Values estimated by a neural network for possibly hypothetical materials (not simulated directly).

We ran ML-r2SCAN and r2SCAN+rVV10 on NaHg₂AlTe₄ (space group No. 31) and found that its static permittivity is 13.
We ran ML-r2SCAN+rVV10 on 1L SnS₂ supported on Cu(110) and found that its unrelaxed work of separation is 4.4 J/m².
We ran ML-r²SCAN on a (112)-oriented surface of Al₆VW (space group No. 139) and found that its work function is 4.3 eV.
When the LaScO₃/NaSbO₃ interface on LSAT(001) is calculated with an ML model of a dielectric-dependent hybrid+SOC (remark: this method failed a lab check), the electron barrier from the first layer into the second is -3.5 eV.
We ran ML-r²SCAN on V₂Ru₃Ir₃ (space group No. 6) and found that its bulk modulus is 326 GPa.
When Ni₂AlSi₃ (space group No. 225) is calculated with ML-r²SCAN, the plasma frequency is 5.8 eV.
When a (001)-oriented surface of TiMn₃Co₂N (space group No. 123) is calculated with ML-r²SCAN, the surface energy is 1.7 J/m2.
We ran ML-r2SCAN with HSE06 band edges on a potassium-on-strontium substitution in SrZn₂O₃ (space group No. 71) (at the allowed chemical potentials that minimize its formation energy) (remark: further charges may be stable) and found that its formation energy with Fermi level in mid gap is -0.1 eV.
When perovskite CaSnO₃(001) contacted by In(101) is calculated with ML-r2SCAN+rVV10 with HSE06 band edges (remark: this method failed a lab check), the electron barrier is 0.7 eV.
We ran ML-r2SCAN+rVV10 on 1L PtSe₂ supported on TiN(110) and found that its unrelaxed work of separation is 1.7 J/m².
We ran ML-HSE06+SOC on the AlSb/InP₀.₁₈₇₅Sb₀.₈₁₂₅ interface on GaSb(001) (remark: this method failed a lab check) and found that its electron barrier from the first layer into the second is -0.8 eV.
We ran ML-r2SCAN+rVV10 on amorphous Se-Ge-Si-Te (5 at.% Ge, 4 at.% Si and 4 at.% Te, balance Se) (remark: a learned potential made the glass) and found that its density is 4.2 g/cm³.
When K₂In₃O₆ (space group No. 5) is calculated with ML-r2SCAN+U, the predicted band gap is 1.2 eV.
When the ZnSe/Hg₀.₀₆₂₅Cd₀.₉₃₇₅S₀.₁₂₅Se₀.₅₆₂₅Te₀.₃₁₂₅ interface on Al₀.₈₇₅Ga₀.₁₂₅Sb(110) is calculated with ML-HSE06+SOC (remark: this method failed a lab check), the electron barrier from the first layer into the second is -0.1 eV.
When Pb(001) deposited on NbC(110) (rock salt type) is calculated with ML-r2SCAN+rVV10 (remark: this method failed a lab check), the work of separation is 1.9 J/m².
When Nb₃SeBr₇ (space group No. 156) is calculated with ML-r2SCAN+rVV10, the mean electron mass is 2.7 m_e.
When Pt₂TiGe (space group No. 44) is calculated with ML-r²SCAN, the predicted band gap is 0.0 eV.
We ran an ML model of the study of adsorption in HSE06+D4 (starting from r2SCAN+rVV10's structures) on a (010)-oriented surface of Ni₄GaSb (space group No. 63) and found that its adsorption energy of CO by HSE06+D4 is -1.6 eV.
When La₁₆Fe₁₂Ge₄Ru₉Pt₉ (space group No. 115) is calculated with ML-r²SCAN, the plasma frequency is 1.7 eV.
We ran ML-r2SCAN+rVV10 on amorphous Pb-Zr-Te (35 at.% Zr and 13 at.% Te, balance Pb) (remark: a learned potential made the glass) and found that its density is 8.6 g/cm³.
When amorphous niobium hafnium silicon oxide (Hf/(Nb+Hf+Si) = 0.39, Si/(Nb+Hf+Si) = 0.2) is calculated with ML-r2SCAN+rVV10 (remark: a learned potential made the glass), the formation energy is -3.2 eV/atom.
We ran ML-r2SCAN+rVV10 with HSE06 band edges on ferroelectric orthorhombic ZrO₂(110) contacted by Ta₃Al₂C(100) (remark: this method failed a lab check) and found that its electron barrier is 1.3 eV.
When an Yb(100)/YCuO₂(112̄0) junction is calculated with ML-r2SCAN+rVV10 (remark: this method failed a lab check), the work of separation is 2.1 J/m².
When a hydrogen interstitial defect in Bi₂Te₂Se (space group No. 166) is calculated with ML-DD-RSH-CAM (remark: further charges may be stable), the transition level above valence band (+1/0) is 0.6 eV.